# Learned estimates of DFT results for materials that may not exist (not simulated directly)

ScCuPtS (space group P1) was studied in ML-r²SCAN, where its imaginary part of the interband dielectric function at 3 eV equals 12.8.

Within ML-r²SCAN, rhombohedral Ba3Zr3MnAl9Ga6 (space group R-3m) is found to have an imaginary part of the interband dielectric function at 3 eV of 17.5.

Within ML-r²SCAN, orthorhombic Ta2Nb3Ir (space group Cmmm) is found to have an imaginary part of the interband dielectric function at 3 eV of 17.2.

Within ML-r²SCAN, orthorhombic Sr6Au5In (space group Immm) is found to have an imaginary part of the interband dielectric function at 3 eV of 5.44.

Within ML-r²SCAN, tetragonal YZrNi2 (space group P4/mmm) is found to have an imaginary part of the interband dielectric function at 3 eV of 12.5.

Within ML-r²SCAN, orthorhombic SrCaAl2In4 (space group Amm2) is found to have an imaginary part of the interband dielectric function at 3 eV of 14.5.

rhombohedral Hf2Rh3Si (space group R-3m) was studied in ML-r²SCAN, where its imaginary part of the interband dielectric function at 3 eV equals 15.4.

trigonal Os2Zn9Al3 (space group P-3m1) was studied in ML-r²SCAN, where its imaginary part of the interband dielectric function at 3 eV equals 18.2.

rhombohedral ZrIn3Zn3 (space group R-3) was studied in ML-r²SCAN, where its imaginary part of the interband dielectric function at 3 eV equals 19.1.

orthorhombic Cu3Ag2Ga8 (space group Cmmm) was studied in ML-r²SCAN, where its imaginary part of the interband dielectric function at 3 eV equals 10.5.

Within ML-r²SCAN, MgGa4Sn2 (space group R-3m) is found to have an imaginary part of the interband dielectric function at 3 eV of 9.3.

cubic HfTiCrCu (space group F-43m) was studied in ML-r²SCAN, where its imaginary part of the interband dielectric function at 3 eV equals 14.6.